Approximate values: calculated results with some random noise added.

Q: What is the approximate HSE06 with spin–orbit coupling electron Schottky barrier shift Δφ_Bn for In for Si in plane 2 (site 4, with 2 Co and 3 Si as neighbours) at a contact of amorphous Co0.50Si0.50 on Si, sample 1? A: about -0.10 eV.
For sample 14 of the contact of amorphous Ti0.50Si0.50 on silicon with Si replaced by B at plane 4, site 4 (4 Si neighbours), approximate r2SCAN (VASP, relaxed, cutoff ev: 450) gives the electron Schottky barrier shift Δφ_Bn as about 0.64 eV.
As for In for Ge in plane 3 (site 4, with 1 Ti, 1 Ge and 3 Si as neighbours) at a contact of amorphous Ti0.33(Si,Ge)0.67 on Si0.5Ge0.5, sample 4, the electron Schottky barrier shift Δφ_Bn with approximate r2SCAN (VASP, relaxed, cells: 2, spin orbit: False) comes out at 0.5 eV.
As for sample 3 of the contact of amorphous Ni0.50Si0.50 on silicon with Si replaced by Sb at plane 3, site 1 (4 Si neighbours), the electron Schottky barrier shift Δφ_Bn with approximate r2SCAN (VASP, relaxed, force limit: 0.02, k points: 4, spin orbit: False) comes out at about -0.79 eV.
The approximate HSE06 with spin–orbit coupling functional places the electron Schottky barrier shift Δφ_Bn for Sb for Si in the film (site 1, with 2 Ti and 3 Si as neighbours) at a contact of amorphous Ti0.33Si0.67 on Si, sample 2 at about -0.18 eV.
In the approximate r2SCAN (VASP, relaxed) description of S for Si in plane 2 (site 4, with 2 Ti and 4 Si as neighbours) at a contact of amorphous Ti0.50Si0.50 on Si, sample 6, the electron Schottky barrier shift Δφ_Bn is about -0.3 eV.
For sample 1 of the contact of amorphous Pt0.50Si0.50 on silicon with Si replaced by Sb at plane 1, site 1 (4 Si neighbours), the approximate HSE06 with spin–orbit coupling electron Schottky barrier shift Δφ_Bn is -0.34 eV.
